Rough figures, taken from calculations and perturbed at random

Q: What does approximate HSE06 give for a nearest-neighbor pair of tin at a hafnium site and a sulfur atom occupying an oxygen site in m-HfO2 (remark: the host may rearrange around S_O–Sn_Hf(+6); S_O–Sn_Hf(+6) may not be converged; a level of S_O–Sn_Hf may be missing)?
A: The E_C − ε(+6/+4) is 4.94 eV.